Estimated by a model fitted to DFT

At the ML-HSE06 level, the F_N-Ga_i complex in wurtzite GaN (remark: shallow levels aren't counted) shows a transition level above valence band (0/-1) of 3.1 eV.
At the estimated HSE06 level, the 1NN complex of Nb substituting for Sn with an extra Co atom between lattice sites in rutile SnO2 (remark: shallow levels aren't counted) shows a ε(+3/+2) referenced to the valence band edge of 1.65 eV.
At the ML-HSE06 level, a nearest-neighbor pair of sodium on the germanium site and substitutional copper on the germanium sublattice in quartz-type GeO2 (remark: shallow levels aren't counted) shows a transition level for -1/-2 relative to the VBM of 2.47 eV.
According to ML-predicted HSE06, a single Li interstitial and F substituting for As on neighbouring sites in zinc-blende GaAs (remark: shallow levels aren't counted) has a +3/+1 level relative to the VBM of 0.29 eV.
At the surrogate HSE06 level, Ba at a site normally held by Zr paired with one Cr atom in an interstitial position at nearest-neighbour distance in monoclinic ZrO2 (remark: shallow levels aren't counted) shows a +3/+1 level relative to the VBM of 0.87 eV.
According to ML-predicted HSE06, Ag substituting for Si as a nearest neighbour of substitutional Ag on the Si site in silicon (remark: shallow levels aren't counted) has a ε(+1/0) − E_V of 0.08 eV.
According to estimated HSE06, C substituting for Al next to a N_i interstitial in wurtzite AlN in P63mc (remark: shallow levels aren't counted) has a transition level above valence band (0/-2) of 4.08 eV.
At the ML-predicted HSE06 level, a complex of the Y-on-Ca substitution and the Be_i defect at nearest-neighbour separation in CaF2 in Fm-3m (remark: shallow levels aren't counted) shows a E(+1/-1) − E_VBM of 8.83 eV.
At the ML-HSE06 level, a hydrogen interstitial beside substitutional gallium on the oxygen sublattice in low quartz (SiO2) (remark: shallow levels aren't counted) shows a ε(+2/+1) referenced to the valence band edge of 2.26 eV.
According to estimated HSE06, an interstitial H atom in the first coordination shell of Sb substituting for Zn in wurtzite ZnO (remark: shallow levels aren't counted) has a ε(+1/0) above the valence band maximum of 2.4 eV.
At the surrogate HSE06 level, the 1NN complex of Ga substituting for La with N substituting for O in hexagonal La2O3 (remark: shallow levels aren't counted) shows a +5/+4 ionization level above the VBM of 1.32 eV.
According to ML-predicted HSE06, Ga at an Y site next to substitutional Li on the Y sublattice in C-type Y2O3 (remark: shallow levels aren't counted) has a ε(-2/-3) above the valence band maximum of 5.52 eV.
At the ML-HSE06 level, substitutional Sc on the Si site directly beside one Mn atom in an interstitial position in β-Si3N4 (remark: shallow levels aren't counted) shows a transition level above valence band (+1/0) of 2.38 eV.
According to surrogate HSE06, Re at a Si site beside an As atom occupying a N site in orthorhombic Si2N2O (remark: shallow levels aren't counted) has a ε(+3/+2) above the valence band maximum of 0.46 eV.
At the estimated HSE06 level, the I_O-Mo_In complex in bixbyite In2O3 (remark: shallow levels aren't counted) shows a position of the +2/+1 level above the VBM of 2.57 eV.
At the estimated HSE06 level, the nearest-neighbour configuration of O at an interstitial site and the Sc_Si substitutional defect in 4H-SiC (remark: shallow levels aren't counted) shows a location of ε(-1/-3) above the valence band edge of 2.93 eV.
According to ML-predicted HSE06, the O vacancy adjacent to the K_Hf substitutional defect in ferroelectric orthorhombic HfO2 (remark: shallow levels aren't counted) has a transition level above valence band (-3/-5) of 5.77 eV.
According to estimated HSE06, Mo occupying one Ga site directly beside one Co atom in an interstitial position in β-Ga2O3 (remark: shallow levels aren't counted) has a (+4/+3) level measured from the valence band maximum of 1.56 eV.
At the ML-HSE06 level, the P_Ga-N_i complex in InGaZnO4 in P2/m (an ordered alloy) (remark: shallow levels aren't counted) shows a +3/+2 ionization level above the VBM of 0.92 eV.
At the ML-estimated HSE06 level, interstitial C next to interstitial Ni in diamond (C) (remark: shallow levels aren't counted) shows a E(0/-1) − E_VBM of 3.75 eV.
At the estimated HSE06 level, a nearest-neighbor pair of interstitial Co and Nb substituting for B in bulk hexagonal BN (remark: shallow levels aren't counted) shows a thermodynamic charge transition level (+2/+1) from the valence band of 1.54 eV.
According to surrogate HSE06, Lu replacing an Al atom next to a Cu_i interstitial in alpha-Al2O3 in R-3c (remark: shallow levels aren't counted) has a transition level above valence band (+2/+1) of 2.73 eV.
According to estimated HSE06, the Cl_As-H_i complex in zinc-blende AlAs in F-43m (remark: shallow levels aren't counted) has a 0/-1 charge-state transition energy above the VBM of 1.86 eV.
At the estimated HSE06 level, substitutional W on the Ti sublattice next to a Ni atom at an interstitial site in rutile TiO2 in P42/mnm (remark: shallow levels aren't counted) shows a ε(+2/+1) referenced to the valence band edge of 2.73 eV.